Estimates only: a machine-learned model predicted what each named method would give, and no value below is a calculation or measurement. Some random noise has been added.

The ML-HSE06 functional places the pair binding energy (energy of the isolated neutral defects minus that of the neutral pair) for the In_Si substitutional defect immediately neighbouring N on the Ge sublattice in SiGe, ordered as zinc blende (the real alloy is random) at 2.2 eV.
We consider a defect pair in bulk hexagonal BN with a vacant N site next to the Na_i defect, for which the ML-HSE06 complex binding energy (sum of the two neutral formation energies minus that of the neutral pair) is 2.8 eV.
For Co at a site normally held by Ge in the first coordination shell of Mg at a site normally held by Ge in germanium, the complex binding energy (sum of the two neutral formation energies minus that of the neutral pair) at the ML-HSE06 level of theory is 0.5 eV.
Estimated interface segregation energy (referenced to the dopant inside the semiconductor, negative if the best interface site attracts it) for the Fe_i defect placed at the Ta2C-on-Si(001) interface (remark: an idealized interface) (ML-r2SCAN): -2.9 eV.
Applied to the H interstitial as a nearest neighbour of Bi substituting for Al in zinc-blende AlAs, ML-HSE06 gives the pair dissociation energy (energy needed to split the neutral pair into isolated neutral defects) as 0.6 eV.
